# Learned estimates of DFT results for possibly hypothetical materials

When cubic radium neodymium tantalum oxide (Ra2NdTaO6) (#225) is calculated with ML-r2SCAN (remark: 4f levels left out), the predicted energy band gap is 4.0 eV.
When the (11-20) surface of Ta2ZnSiPt15 (R3m) is calculated with ML-r2SCAN, the surface energy σ is 2.0 J/m2.
We ran ML-HSE06 + SOC on Al0.375Ga0.625As0.0625Sb0.9375/Al0.6875Ga0.3125As0.5Sb0.5 on InAs(001) (remark: this method failed a lab check) and found that its conduction band offset of the second layer with respect to the first layer is -0.1 eV.
When the (001) surface plane of tetragonal yttrium palladium nitride (Y2PdN2) (#139) is calculated with ML-r2SCAN, the surface energy σ is 1.3 J/m2.
We ran ML-HSEsol on monoclinic Mg7CuIn16Te16Se16 (#5) and found that its formation enthalpy is -0.7 eV/atom.
We ran ML-r2SCAN+U on monoclinic cobalt gallium fluoride (CoGa2F9) (#12) and found that its shear modulus G is 49 GPa.
When (B8H14N2)Ga2 (P21) is calculated with ML-r2SCAN+rVV10, the effective mass of holes is 4 m_0.
When the (110) surface plane of cubic cobalt hafnium titanium sulfide (CoHfTi2S6) (#216) is calculated with ML-r2SCAN, the surface energy σ is 0.6 J/m2.
When Ba3Ga4O9 (P-1) is calculated with ML-r2SCAN, the predicted energy band gap is 3.6 eV.
When α-BaCu2S2 (100) deposited on hexagonal WSe2 (0001) is calculated with ML-r2SCAN+rVV10 with HSE06 band edges, the valence band offset of the film with respect to the substrate is 0.5 eV.
When indium hafnium aluminum oxide glass (In0.72Hf0.21Al0.07O1.605) is calculated with ML-r2SCAN+rVV10 (remark: a learned potential made the glass), the Young's modulus E is 116 GPa.
We ran ML-r2SCAN+rVV10 on rhombohedral As3Te2 (#166) and found that its bulk modulus K is 41 GPa.
We ran ML-r2SCAN on orthorhombic strontium yttrium cadmium selenide (SrY6Cd2Se12) (#35) and found that its average LTC at 300 K excluding isotope scattering, from r2SCAN Boltzmann transport calculations is 1.1 W m-1 K-1.
When ZnO (0001) contacted by Ta2AlC is calculated with ML-r2SCAN with HSE06 band edges (remark: this method failed a lab check), the Schottky barrier height for electrons is -0.6 eV.
We ran ML-r2SCAN on the (121) surface plane of monoclinic lithium aluminum zirconium nitride (LiAlZr2N4) (#7) and found that its surface energy σ is 1.6 J/m2.
When the cubic YH2 (111)/cubic GaP (100) interface, coincidence cell 2 is calculated with ML-r2SCAN+rVV10 with HSE06 band edges (remark: this method failed a lab check), the Schottky barrier height for electrons is 1.2 eV.
We ran ML-r2SCAN with HSE06's shift on amorphous P44Zr8Sb6S42 (remark: a learned potential made the glass; this method failed a lab check) and found that its predicted Tauc gap is 1.5 eV.
When Zr-Si-Hf-O glass (cation ratio Zr:Si:Hf = 62:29:9) is calculated with ML-r2SCAN+rVV10 (remark: a learned potential made the glass), the formation energy is -3.4 eV/atom.
When monoclinic strontium iron oxide (Sr5FeO6) (#12) is calculated with ML-r2SCAN+U, the predicted energy band gap is 2.8 eV.
We ran ML-r2SCAN on a neutral missing copper atom (V_Cu) in cubic gallium copper mercury selenide (Ga3Cu8Hg6Se15) (#216) (Cu-rich) and found that its energy of formation is 0.7 eV.
We ran ML-r2SCAN on BaCoC2 (Cmcm) and found that its predicted energy band gap is 0.0 eV.
We ran ML-r2SCAN+rVV10 on monoclinic Y12Te5Pd2Se5 (#10) and found that its predicted energy band gap is 0.0 eV.
We ran ML-r2SCAN+rVV10 with HSE06 band edges on Ca-terminated orthorhombic perovskite-type CaSnO3 (010) with a Pb (001) overlayer and found that its Schottky barrier height for electrons is 0.8 eV.
We ran ML-r2SCAN+rVV10 with HSE06 band edges on the 1L-GaS/Pb (110) interface (remark: this method failed a lab check) and found that its Schottky barrier height for electrons is 0.4 eV.